Estimated by a model fitted to DFT

Q: What does surrogate HSE06 give for the Si_O substitutional defect immediately neighbouring the Zr_Hf substitutional defect in monoclinic HfO2 (remark: shallow levels aren't counted)?
A: The transition level above valence band (+2/0) is 2.91 eV.

Q: What does ML-predicted HSE06 give for a single La atom replacing Al immediately neighbouring P substituting for Al in α-Al2O3 (remark: shallow levels aren't counted)?
A: The ε(+2/0) above the valence band maximum is 4.85 eV.